Output of a DFT surrogate for real and hypothetical materials

We ran ML-r²SCAN+rVV10 on amorphous Zn52W19Ge16Ga13 oxide (remark: a learned potential made the glass) and found that its density is 5.6 g/cm³.

When GaAg₂BTe₄(100) (space group I4̄) (from the bulk band edges) is calculated with ML-r²SCAN+rVV10, the ionization energy is 5.1 eV.

We ran ML-r²SCAN with HSE06's shift on amorphous (BaO)₀.₄₇₉(Al₂O₃)₀.₁₉₈(SiO₂)₀.₃₂₃ (remark: a learned potential made the glass; this method failed a lab check) and found that its predicted Tauc gap is 5.6 eV.

We ran ML-r²SCAN+rVV10 with HSE06 band edges on the single-layer MoSi₂N₄/Tl(0001) interface (remark: this method failed a lab check) and found that its electron barrier is 0.0 eV.

When amorphous Co52Hf25Nb18Ge5 is calculated with ML-DFT-r2SCAN (remark: a learned potential made the glass; the modulus is about 15% above a fully relaxed glass's), the Young's modulus is 128 GPa.

When the single-layer WS₂/a-GaNdO₃ interface is calculated with ML-r²SCAN with hybrid band edges (remark: a learned potential made the glass; this method failed a lab check; 4f levels left out), the electron barrier is 2.1 eV.

When a PdZn/InAlAs₂(001) Schottky contact is calculated with ML-r²SCAN with HSE06 band edges (remark: this method failed a lab check), the electron barrier is 0.6 eV.

We ran ML-DFT-r2SCAN on Ca7TlAsPb7Cl42F6 (space group P-1) and found that its hole mass is 9 m_e.

When cubic ZnSe(110) contacted by orthorhombic MoP₂(010) is calculated with ML-r²SCAN+rVV10 with HSE06 band edges (remark: this method failed a lab check), the electron barrier is 0.9 eV.

We ran ML-r²SCAN+rVV10 with HSE06 band edges on Bi substituting for Pb in PbSe (space group Fm3̄m) (remark: further charges may be stable) and found that its transition level above valence band (+1/0) is 0.7 eV.

When Se substituting for P in CoP₃ skutterudite (under the most favorable growth conditions for the defect) is calculated with ML-r²SCAN with HSE06 band edges (remark: further charges may be stable), the formation energy with Fermi level in mid gap is 1.2 eV.

We ran ML-DFT-r2SCAN on paired Sn-on-Ga and Ga-on-Sn antisites in Sn₂Ga₂O₅ (space group C2/c) (charge: 0) and found that its energy to exchange two nearby atoms is 1.9 eV.

When Zn₂PdMgSc₄ (space group R3̄m) is calculated with ML-r²SCAN, quasi-harmonic to first order, the mean linear thermal expansion at 300 K by r2SCAN is 14 10⁻⁶/K.

When Ni₄RbSb₂ (space group R3̄m) is calculated with ML-r²SCAN+rVV10, the plasma frequency is 3.7 eV.

We ran ML-r²SCAN+rVV10 on PbSn2OSe2 (space group Pnma) and found that its predicted band gap is 1.0 eV.

We ran ML-r²SCAN on a learned potential's paths on Si vacancy diffusion in MnYSi₂ (space group Cmcm) (path: the easiest) and found that its migration barrier is 0.7 eV.